Surrogate-model predictions for materials that may not exist:

Ag₂Ca₆SeSN₂F₄ in Pna2₁ | ML-DFT (r2SCAN) | optical dielectric constant calculated with r2SCAN 4.6
barium telluride (BaTe₃) in P-42₁m | ML-r2SCAN and r2SCAN+rVV10 | optical permittivity ε_opt 11
DyNaOTe in P4/nmm | ML-DFT (r2SCAN) | optical dielectric constant calculated with r2SCAN 5.5
PdBi₂Gd₂CaO₁₁ in Cmcm | ML-r2SCAN+U and HSE06 | optical permittivity ε_opt 5.2
calcium gallium tantalum oxide (Ca₂GaTaO₆) in Fm-3m | ML-hybrid DFT (HSE06) | optical permittivity ε_opt 3.9
gadolinium yttrium nickel fluoride (GdYNi₂F₁₀) in I4/m | ML-r2SCAN+U and HSE06 | optical permittivity ε_opt 2.3
ordered Mg₀.₅Zn₀.₅BeTe₂ in C222₁ | ML-hybrid DFT (HSE06) | optical permittivity ε_opt 6.5
lanthanum manganese indium oxide (LaMnInO₅) in Pbam | ML-hybrid DFT (HSE06) | optical permittivity ε_opt 4.9
HfSe₃O₈ in Ia-3 | ML-hybrid DFT (HSE06) | optical permittivity ε_opt 3.4
SbAs₃Pb₂O₁₄ in Fmm2 | ML-hybrid DFT (HSE06) | optical permittivity ε_opt 3.6
vanadium molybdenum oxide (V₂Mo₃O₁₄) in C2 | ML-DFT (r2SCAN) | optical dielectric constant calculated with r2SCAN 4.7
lithium hafnium oxide (Li₂Hf₄O₉) in P-3c1 | ML-hybrid DFT (HSE06) | optical permittivity ε_opt 3.8
Zn₂MnF₅·H₂O in Cmcm | ML-r2SCAN+U+rVV10 and HSE06 | optical permittivity ε_opt 2.4
nickel niobium oxide (NiNb₂O₆) in P-3 | ML-HSE06, on the structure from r2SCAN+U | optical dielectric constant ε∞ calculated with HSE06 5.0
Mg(SCN)₂·2H₂O in Pnma | ML-hybrid DFT (HSE06) | optical permittivity ε_opt 2.8
MgTb2Se4 in Fd-3m | ML-hybrid DFT (HSE06) | optical permittivity ε_opt 5.5
titanium tungsten oxide (TiWO₅) in P-1 | ML-hybrid DFT (HSE06) | optical permittivity ε_opt 5.2
lead zirconium oxide (Pb₁₅ZrO₁₇) in Pmm2 | ML-r2SCAN and r2SCAN+rVV10 | optical permittivity ε_opt 6.1
CdMnCO₅ in Cmcm | ML-hybrid DFT (HSE06) | optical permittivity ε_opt 4.0
beryllium iron hydride (Be₂FeH₆) in Fm-3m | ML-hybrid DFT (HSE06) | optical permittivity ε_opt 4.6
K4ZrTe4 in P21/c | ML-hybrid DFT (HSE06) | optical permittivity ε_opt 4.0
RhHg₃Ag₆Tc₃F₂₇ in P2/m | ML-hybrid DFT (HSE06) | optical permittivity ε_opt 2.9
Ra4Ni2MoWO12 in P-1 | ML-DFT (r2SCAN) | optical dielectric constant calculated with r2SCAN 5.1
Si₄H₆DyFO₆ in P31m | ML-hybrid DFT (HSE06) | optical permittivity ε_opt 2.5